Crystal & Symmetry & System & Theory & Remark & Result \\
\hline
Ca-terminated orthorhombic perovskite-structured CaSnO3(010)/Ce(111) interface & - & - & ML-r2SCAN+rVV10 & this method failed a lab check & work of separation W_sep 1.53 J m-2 \\
a-TiO2–WO3–SiO2 (59 mol% TiO2, 29 mol% WO3, 12 mol% SiO2) & - & - & ML-r2SCAN+rVV10 & a learned potential made the glass & gravimetric density 4.43 g/cm³ \\
P4mm BaTiO3(100)/Ibam Na3AgO2(001) interface & - & - & ML-r2SCAN+rVV10 with HSE06 band edges & - & valence band step from Na3AgO2 to BaTiO3 -0.77 eV \\
Sr2ScGaSe5 & Fmmm & - & ML-DFT-HSE06 & - & electronic contribution to the dielectric constant 6.20 \\
Amm2 BaTiO3(010)/Pnma GeS(100) interface & - & - & ML-r2SCAN+rVV10 with HSE06 band edges & - & valence band step from GeS to BaTiO3 -2.71 eV \\
Sc3Si2 & P4/mbm & Sc vacancy migration, path: the easiest & ML-r2SCAN on a learned potential's paths & - & migration barrier 1.33 eV \\
Si0.71875Ge0.25Sn0.03125/Si0.5Ge0.5 on Ge(110) & - & - & ML-HSE06 with spin–orbit coupling & this method failed a lab check & conduction band step from Si0.71875Ge0.25Sn0.03125 to Si0.5Ge0.5 0.12 eV \\
CaTh(AsO4)2 & Pmmn & - & ML-DFT-r2SCAN & - & estimated Eg 4.64 eV \\
Cs2RbSbO4 & R-3 & - & ML-PBE0 & without LO-TO splitting & ω_max(Γ) 734 cm^-1 \\
(10-12)-oriented La2CuSnBi surface & P63/mmc & - & ML-DFT-r2SCAN & - & E_surf 0.90 J m-2 \\
amorphous Si44Sr35Ti21 oxide & - & - & ML-DFT-HSE06 & a learned potential made the glass & estimated electronic gap counting tail states 4.67 eV \\
P4/nmm BiOF(001)/Fd-3m Ge(100) interface, fit 2 & - & - & ML-r2SCAN+rVV10 with HSE06 band edges & - & valence band step from Ge to BiOF -3.90 eV \\